AlBa₃ClTe₄ (Pnma); ML-DFT-HSE06; clamped-ion dielectric permittivity ε(∞) 5.50
amorphous Hf95Bi5 oxide; ML-r2SCAN+rVV10 (remark: a learned potential made the glass); E 146 GPa